Machine-learning estimates, not calculations

ML-HSE06 gives interstitial O beside W substituting for Al in rhombohedral LaAlO3 a binding energy for W_Al(-1) + O_i(-2) → W_Al–O_i(-3) of 0.36 eV.

ML-predicted HSE06 gives one Sb atom in place of a host Ga atom as a nearest neighbour of S at a site normally held by N in wurtzite GaN a binding energy evaluated at the conduction band's bottom of -0.67 eV.

ML-predicted DFT-HSE06 gives the complex formed by Ti replacing Hf and vanadium at an interstitial site in monoclinic HfO2 a binding energy of the complex for (Ti(Hf)-vanadium(i))[2−] formed from Ti(Hf)[1−] + vanadium(i)[1−] (positive = bound) of 0.46 eV.

estimated HSE06 gives F on O's site next to Fe on Al's site in alpha-Al2O3 (R-3c) a binding energy (Fermi level at the conduction band's bottom) of 1.35 eV.

ML-predicted HSE06 gives a nearest-neighbor pair of a Ge atom occupying an Al site and C substituting for Al in wurtzite AlN (P63mc) (remark: shallow levels aren't counted) a 0/-2 ionization level above the VBM of 4.4 eV.

ML-estimated HSE06 gives the first-neighbour pair formed by the Ag_Si substitutional defect and a single Mn interstitial in 3C-SiC a binding energy with the Fermi level at the valence band's top of 1.71 eV.

estimated r2SCAN gives Y on interstitial sites [+1] in α-quartz SiO2 a long-range migration barrier of 0.55 eV.

surrogate HSE06 predicts that the K interstitial as a nearest neighbour of interstitial Mn in silicon has a binding energy associated with K_i(+1) + Mn_i(0) + e⁻ → K_i–Mn_i(0) of 0.39 eV.

estimated HSE06 gives the C_O-In_Hf pair in HfZrO4 (Pc) (an ordered alloy) (remark: shallow levels aren't counted) a (+3/+1) level measured from the valence band maximum of 3.11 eV.

ML-predicted HSE06 gives Y occupying one Ga site as a nearest neighbour of the Ga monovacancy in zinc-blende GaAs (F-43m) (remark: shallow levels aren't counted) a (-1/-2) level measured from the valence band maximum of 0.53 eV.

ML-r2SCAN gives Hf(i)^+4 in ZrO2 (P42/nmc) (tetragonal) a migration barrier of 2.4 eV.

ML-estimated HSE06 predicts that Zn on the In sublattice directly beside Ca on the In sublattice in c-In2O3 has a neutral-state association energy of 1.09 eV.